Crystal  Space group  Case  Functional  Remark  Result
(010)-oriented TlGeSe3 surface  P-1  from the bulk band edges  ML-HSE  -  VBM depth below vacuum 5.6 eV
single-layer InSe in contact with TiN (100)  -  -  ML-r²SCAN+rVV10 with HSE06 band edges  this method failed a lab check  Schottky barrier Φn -0.1 eV
single-layer MoTe2 in contact with Rh (100)  -  -  ML-r²SCAN+rVV10 with HSE06 band edges  this method failed a lab check  Schottky barrier Φn 0.8 eV
(10-11)-oriented KNi6TlIr2 surface  P6/mmm  -  ML-r²SCAN+rVV10  -  surface formation energy 1.3 J/m^2
Pm-3m CsBr(110) on R-3m RbSmO2(0001)  -  -  ML-r²SCAN+rVV10 with HSE06 band edges  4f levels left out  Ev(CsBr) - Ev(RbSmO2) -3.4 eV
(001)-oriented IrSn4O10 surface  I4/mmm  -  ML-r²SCAN  -  surface formation energy 1.3 J/m^2
single-layer PtTe2 in contact with Rh (100)  -  -  ML-r²SCAN+rVV10  -  unrelaxed W_sep 2.2 J/m^2
LaSr2Rh3  P-3m1  -  ML-r²SCAN  -  heat of formation -0.4 eV/atom
trigonal MgO2H2 (0001) on top of monoclinic Ta2Se3 (10-1)  -  -  ML-r²SCAN+rVV10  this method failed a lab check  work per unit area to separate the interface into two free surfaces 0.2 J/m^2
YFeI  C2/m  -  ML-r²SCAN+D4  -  estimated band-gap energy 0.0 eV
Sr4MgIn17Cu2B  Pnma  -  ML-r²SCAN  -  bulk elastic modulus 46 GPa
(210)-oriented Tl4WO5 surface  P4/n  from the bulk band edges  ML-HSE  -  VBM depth below vacuum 5.4 eV